Approximate values from a learned model for materials that may not exist

Calculations on the (111) tetragonal TbKS4 surface in P4/nbm, #125 with ML-r2SCAN yield a surface energy γ of 0.48 J m⁻².